cubic scandium chromite in P2₁3, #198 was studied in ML-r2SCAN+U (remark: without LO-TO splitting), where its maximum zone-center phonon frequency (no LO-TO splitting) equals 692 cm-1.